Calculated results with some random noise added

crystal	system	method	remark	charge transition level (0/-1) below the conduction band minimum [eV]
4H-SiC	empty Si lattice site with N on the C sublattice as its nearest neighbour	approximate HSE06	N_C–v_Si can rearrange into a lower defect	2.23